# Surrogate-model predictions for known or invented materials

V3CrO6 [R3] was studied in ML-r²SCAN+U, with HSE06's ε∞, where its static dielectric constant equals 15. Within ML-r²SCAN, NpGe2F8 [C2/m] is found to have a static dielectric constant of 13. Within ML-r²SCAN and r²SCAN+rVV10, CsGdSeS [P6_3mc] is found to have a static dielectric constant of 12. CaLaAgSeS2 [Cmcm] was studied in ML-r²SCAN and r²SCAN+rVV10, where its static dielectric constant equals 16. GaCrSe3 [I4_1/amd] was studied in ML-r²SCAN and r²SCAN+rVV10, where its static dielectric constant equals 12. BaCa4O5 [C2/m] was studied in ML-r²SCANh, where its static dielectric constant equals 20. Within ML-r²SCAN and HSE06, Sr7I2F12 [P-6] is found to have a static dielectric constant of 9. Within ML-r²SCAN and r²SCAN+rVV10, AgTbTe2 [P-1] is found to have a static dielectric constant of 18.